This document contains no calculations or measurements, only machine-learned estimates of what each named method would give. Some random noise has been added.

Next is the cadmium–cobalt complex (Cd_{Y}–Co_{i}) in cubic Y2O3, where ML-predicted hybrid DFT (HSE06) puts the E_b (neutral defects, positive = bound) at 5.2 eV.
Result for substitutional boron on the Si site at the interface of lutetium monosilicide on SiGe(100) (remark: an idealized interface), ML-predicted DFT (r2SCAN) level, dopant segregation energy: -0.9 eV.
We consider the S–H complex (Sᵢ–H_O) in theta-aluminum(III) oxide, for which the ML-predicted hybrid DFT (HSE06) E_bind (neutral defects, energy released on pairing) is about 4.04 eV.
Next is a monovacancy with one In and two Mg substituted in its first shell in silicon-I, where ML-predicted hybrid DFT (HSE06) puts the total binding energy (energy released on assembling the neutral cluster from isolated neutral defects) at 5.17 eV.
Result for the iron–magnesium complex (Fe<sub>Zn</sub>–Mg<sub>Zn</sub>) in monoclinic IGZO (P2/m, an ordered alloy), ML-predicted hybrid DFT (HSE06) level, association energy (energy cost of separating the pair) for neutral pair from neutral constituents: 1.0 eV.
At the ML-predicted hybrid DFT (HSE06) level, the binding energy (positive if they attract) (between neutral defects) for rhenium on a lattice site complexed with the tantalum interstitial in α-germanium is 2.45 eV.
ML-predicted DFT (r2SCAN) | arsenic substituting for Ge at an interface site in the vanadium/germanium(100) stack (remark: an idealized interface) | interface segregation energy (lowest-energy interface site minus semiconductor bulk site) | -1.77 eV
For a Na substitutional on Si next to Na at an interstitial site in zincblende Si0.5Ge0.5 (alloy with ordered site occupancy), the binding energy of the complex (positive = bound) for neutral defects expected from ML-predicted hybrid DFT (HSE06) is about 1.87 eV.
Here the binding energy (neutral defects, > 0 is attractive) for a defect pair of fluorine at the germanium position and vanadium at the silicon position in zinc blende SiGe (an ordered alloy) is given by ML-predicted hybrid DFT (HSE06) as about 2.3 eV.
Entry for vanadium on Al's site next to interstitial W in α-Al2O3 (R-3c): ML-predicted hybrid DFT (HSE06) E<sub>bind</sub> for neutral pair from neutral constituents (> 0 is attractive) = 3.56 eV.
For nitrogen at an interstitial site located at the silicon(100)/erbium (hcp) boundary (remark: an idealized interface), the ML-predicted DFT (r2SCAN) segregation energy (negative when the best interface site is more stable than a site inside the semiconductor) is -4.0 eV.
Result for gold(111) in contact with rhodium silicide (001) across an interface containing 11.9 atoms/nm² of oxygen (remark: not checked against measurements), ML-predicted DFT (r2SCAN) level, film-substrate work of separation (including relaxation, with the impurity remaining on the surface where it is more stable): about 0.3 J m-2.
The predicted binding energy (positive if they attract) (between neutral defects) for Al on Ga's site next to F on As's site in zinc-blende GaAs (F-43m), using ML-predicted hybrid DFT (HSE06), is about 0.9 eV.
What does ML-predicted DFT (r2SCAN) give for the segregation energy (energy change on moving the dopant from inside the semiconductor to its most stable interface site) of an extra lithium atom between lattice sites at the interface between Ge0.1Si0.9O2 and silicon(100) (remark: an idealized interface; a learned potential made the glass)? -2.9 eV.
For reference, the ML-predicted hybrid DFT (HSE06) pairing energy (positive if bound) for neutral pair from neutral constituents for Cd on Si's site next to Ta on Si's site in beta-Si3N4 (P63/m) is 4.4 eV.
The table lists the ML-predicted DFT (r2SCAN) segregation energy (energy change on moving the dopant from inside the semiconductor to its most stable interface site) for the nickel germanide/silicon(110) heterointerface hosting germanium substituting for Si (remark: an idealized interface) as 0.1 eV.
The value we adopt for the ML-predicted DFT (r2SCAN) interfacial work of separation of titanium aluminide (101) deposited over fluorine at 4.4 atoms per nm² on calcium oxide (001) (remark: not checked against measurements) is 0.4 J m-2.
If you need the segregation energy (energy change on moving the dopant from inside the semiconductor to its most stable interface site) for substitutional sulfur on the Si site located at the silicon(111)/platinum monogermanide boundary (remark: an idealized interface), ML-predicted DFT (r2SCAN) gives -1.2 eV.
